Values estimated by a neural network for possibly hypothetical materials:

ML-DFT (r2SCAN) gives a-Nb–C–O–H (17 at.% Nb, 40 at.% C, 8 at.% O and 35 at.% H, density 2.384 g/cm³) (remark: a learned potential made the glass) a dielectric constant κ (static) of 12.8.
ML-DFT (r2SCAN) gives amorphous Al59Na23Si18 oxide (remark: a learned potential made the glass) a dielectric constant κ (static) of 6.97.
ML-DFT (r2SCAN) gives amorphous As28Sb23Se49 (remark: a learned potential made the glass) a dielectric constant κ (static) of 19.0.
ML-DFT (r2SCAN) gives a-Ta-Y-O-N (cation ratio Ta:Y = 93:7, N/(N+O) = 0.4) (remark: a learned potential made the glass) a dielectric constant κ (static) of 24.6.